{"formula": "(0 0 1)-oriented ZrHfBa4Te4Se4 surface", "sg": "No. 11", "case": "from the bulk band edges", "xc": "ML-hybrid DFT (HSE06)", "ionization potential [eV]": 4.64}
{"formula": "(0 1 1)-oriented AgLi3S2 surface", "sg": "No. 72", "case": "from the bulk band edges", "xc": "ML-DFT (r2SCAN)", "ionization potential [eV]": 4.80}
{"formula": "(0 1 0)-oriented Ta12Bi3SbO36 surface", "sg": "No. 8", "case": "from the bulk band edges", "xc": "ML-hybrid DFT (HSE06)", "ionization potential [eV]": 7.77}
{"formula": "(0001)-oriented MgCa4Se5 surface", "sg": "No. 166", "case": "from the bulk band edges", "xc": "ML-hybrid DFT (HSE06)", "ionization potential [eV]": 5.28}
{"formula": "pirquitasite (SnZnAg2S4)", "sg": "No. 82", "case": "(1 0 0) slab, from the bulk band edges", "xc": "ML-hybrid DFT (HSE06)", "ionization potential [eV]": 6.87}
{"formula": "(1 1 0)-oriented Cu3CaO4 surface", "sg": "No. 223", "case": "from the bulk band edges", "xc": "ML-hybrid DFT (HSE06)", "ionization potential [eV]": 6.52}
{"formula": "(10-11)-oriented GaCo3O6 surface", "sg": "No. 148", "case": "from the bulk band edges", "xc": "ML-DFT (r2SCAN)", "ionization potential [eV]": 6.55}
{"formula": "(0 1 0)-oriented FeCuBaO3 surface", "sg": "No. 13", "case": "from the bulk band edges", "xc": "ML-hybrid DFT (HSE06)", "ionization potential [eV]": 4.98}
{"formula": "(0 0 1)-oriented Zn3SrSe4 surface", "sg": "No. 65", "case": "from the bulk band edges", "xc": "ML-hybrid DFT (HSE06)", "ionization potential [eV]": 4.64}
{"formula": "(3 1 -1)-oriented RuMnBa2O6 surface", "sg": "No. 12", "case": "from the bulk band edges", "xc": "ML-DFT (r2SCAN)", "ionization potential [eV]": 4.44}
{"formula": "(1 0 1)-oriented C3H4NaN3OS3 surface", "sg": "No. 2", "case": "from the bulk band edges", "xc": "ML-r²SCAN+rVV10", "ionization potential [eV]": 6.05}
{"formula": "(10-11)-oriented Pb30Ra7K2Se38 surface", "sg": "No. 176", "case": "from the bulk band edges", "xc": "ML-hybrid DFT (HSE06)", "ionization potential [eV]": 4.72}